A fitted model's guesses for possibly hypothetical materials (not simulated directly)

At the ML-r²SCAN with HSE06 band edges level, silicon replacing phosphorus (SiP) in monoclinic RhSbP (P2_1/c) (remark: further charges may be stable) shows a transition level above valence band (0/-1) of 0.00 eV.